# Neural-network predictions for possibly hypothetical materials (not simulated directly)

ML-r²SCAN run on Zn2Ta3Rh (space group C2/m) finished: ħω_p = 3.5 eV
ML-r²SCAN run on tetragonal Sn2TaO5N (space group No. 109), (102)-oriented surface finished: specific surface energy = 1.2 J/m^2
ML-r²SCAN run on ZnPb2O5 (space group Cmcm), (100) surface, from the bulk band edges finished: VBM depth below vacuum = 6.3 eV
ML-r²SCAN run on Sc5Ir2 (space group C2/c), (001) surface finished: workfunction = 3.1 eV
ML-r²SCAN run on monoclinic Y15Sc5SeS3O20 (space group No. 12), neutral Se vacancy, Se-rich finished: ΔEf = 4.2 eV
ML-r2SCAN with HSE06 band edges run on ZnO (000-1) with a Hf2Pd overlayer (remark: this method failed a lab check) finished: ΦBn = -0.1 eV
ML-r2SCAN+rVV10 run on CdZnTe2 (100) [zincblende (110)] grown on BiOF (001) (remark: this method failed a lab check) finished: interfacial work of separation = 0.3 J/m^2
ML-r²SCAN run on orthorhombic Y2Rh4Sn3 (space group No. 64) finished: estimated electronic band gap = 0.0 eV
ML-HSE06 run on orthorhombic Na3Fe2S4 (space group No. 62), Li at the Fe position (remark: further charges may be stable) finished: (0/-1) CTL above the VBM = 0.8 eV
ML-r2SCAN+rVV10 with HSE06 band edges run on ZrSe2 (0001) on a Ga4C3 (0001) [R-3m] substrate finished: barrier height for holes going from ZrSe2 to Ga4C3 = -0.2 eV
ML-r²SCAN run on cubic Mg4Zn4TeSeO14 (space group No. 216) finished: K0 = 150 GPa
ML-r²SCAN run on 4H-SiC (000-1) with an Y5Si3 overlayer finished: interfacial energy = 1.5 J/m^2
ML-r2SCAN+rVV10 run on rhombohedral KNa4Li22P9 (space group No. 166) finished: estimated electronic band gap = 1.5 eV
ML-r2SCAN+rVV10 run on Cu2ZnGeTe4 (001) grown on orthorhombic BaTiO3 (010), lattice match 2 (remark: this method failed a lab check) finished: interfacial work of separation = 0.7 J/m^2
ML-r2SCAN+rVV10 run on melt-quenched amorphous Al2O3-TeO2-Nb2O5 (molar ratio 40.9:54:5.1) (remark: a learned potential made the glass) finished: formation energy per atom = -2.3 eV/atom
ML-r2SCAN with HSE06 band edges run on monoclinic Sr3Ca3Al2N6 (space group No. 11), Al antisite on the Sr site, in the growth that favours it most (remark: further charges may be stable) finished: midgap formation energy = 1.9 eV
ML-r²SCAN run on orthorhombic SrPd5As2 (space group No. 71) finished: K0 = 114 GPa
ML-r²SCAN run on tetragonal Y2Si2O5Se2 (space group No. 139) finished: electron effective mass m* = 0.8 m_e
ML-r²SCAN run on amorphous Si93Y7 oxynitride with 37% N (remark: a learned potential made the glass) finished: formation energy per atom = -2.2 eV/atom
ML-r²SCAN run on monoclinic SrIn14Hg14S37 (space group No. 4) finished: high-frequency dielectric constant = 6.6
ML-r2SCAN+rVV10 with HSE06 band edges run on Be (0001) coating on YF3 (010) (β-YF3 type) finished: ΦBn = 4.0 eV
ML-r2SCAN with HSE06's shift run on amorphous Sn77Co15In8 oxide (remark: a learned potential made the glass; this method failed a lab check) finished: estimated Tauc bandgap Eg = 2.3 eV
ML-r2SCAN+rVV10 run on TiVS4 in bilayer form (remark: this method failed a lab check) finished: work of adhesion = 0.34 J/m^2
ML-r²SCAN run on orthorhombic Li2SrBr4 (space group No. 62) finished: rigidity modulus = 13 GPa